Values estimated by a neural network for known or invented materials (not first-principles results).

Na12Zn3Te6As10 (P-1) | ML-r2SCAN | shear modulus G: 14.0 GPa
Mg<sub>2</sub>CdBe<sub>2</sub>Se<sub>5</sub>(010) surface (Imm2) | ML-r2SCAN+rVV10 | E<sub>vac</sub> − E<sub>VBM</sub>: 6.20 eV
BiGaHfO<sub>5</sub> (C2/c) | ML-r2SCAN | effective hole mass: 1.19 m_e
Ia-3 AgSbF6(110) on P63/mmc InGaO3(10-10) | ML-r2SCAN+rVV10 with HSE06 band edges | valence band offset E<sub>v</sub>(AgSbF<sub>6</sub>) − E<sub>v</sub>(InGaO<sub>3</sub>): -0.28 eV